Surrogate-model predictions

Compound	Method	Remark	Work of separation [J/m2]
titanium carbide (100) deposited on V₃Ge (110)	ML-predicted r2SCAN+rVV10	-	4.05
nickel (110) deposited on hexagonal molybdenum ditelluride (0001)	ML-predicted r2SCAN+rVV10	this method failed a lab check: work of separation	1.52
Cu₃Au (111) in contact with B-terminated ditantalum boride (001)	ML-predicted r2SCAN+rVV10	this method has passed no lab check, and failed one on pairs that react	3.41
titanium diantimonide (101) deposited on tantalum disulfide (0001)	ML-predicted r2SCAN+rVV10	-	0.96
P63/mmc Ti2GaC(0001) on Pnnm OsP2(010)	ML-predicted r2SCAN+rVV10	this method failed a lab check: work of separation	5.6
P-4m2 InGaSb2(100) [zincblende (110)] on P6222 CrSi2(10-10)	ML-predicted r2SCAN+rVV10	-	1.93
Sr₄P₂O (001) deposited on K₃OI (100)	ML-predicted r2SCAN+rVV10	-	0.97
dizirconium silicide (211) deposited on Rb₂HgO₂ (001)	ML-predicted r2SCAN+rVV10	this method failed a lab check: work of separation	0.33
erbium (0001) deposited on Zr₂Ni (101)	ML-predicted r2SCAN+rVV10	-	2.88
antimony trisulfide (100) deposited on RbSmO₂ (10-14)	ML-predicted r2SCAN+rVV10	-	0.47
strontium metaniobate (010) deposited on gallium antimonide (110)	ML-predicted r2SCAN+rVV10	-	0.44
YPt₂ (111) deposited on copper germanium telluride (121)	ML-predicted r2SCAN+rVV10	-	2.57
Sr₃SnO (110) deposited on vanadium diboride (10-12)	ML-predicted r2SCAN+rVV10	-	1.65
P-62m Pt2Ge(11-21) on R-3m PdCoO2(0001)	ML-predicted r2SCAN+rVV10	-	4.05
P63/mmc Tl(10-11) on Pm-3m YbHg(110)	ML-predicted r2SCAN+rVV10	-	1.35
PtSn (10-10) deposited on thallium indium ditelluride (110)	ML-predicted r2SCAN+rVV10	this method failed a lab check: work of separation	1.09
Fm-3m InTe(100) on I4/mmm In(110)	ML-predicted r2SCAN+rVV10	-	0.72
P4mm PbTiO3(100) on R-3m AgScO2(01-12)	ML-predicted r2SCAN+rVV10	-	1.39
cesium sulfide (100) deposited on beryllium aluminate (101)	ML-predicted r2SCAN+rVV10	-	1.09
Ti₃InN (100) deposited on Hf₃AlN (021)	ML-predicted r2SCAN+rVV10	-	3.74
tantalum nitride (11-20) [P-62m] deposited on diiridium phosphide (100)	ML-predicted r2SCAN+rVV10	-	3.25
copper germanide (100) deposited on chromium dioxide (100)	ML-predicted r2SCAN+rVV10	-	1.26
cobalt aluminide (110) deposited on Bi₂Al₄O₉ (100)	ML-predicted r2SCAN+rVV10	this method failed a lab check: work of separation	0.44
silicon (111) deposited on Sr₄P₂O (110)	ML-predicted r2SCAN+rVV10	-	1.27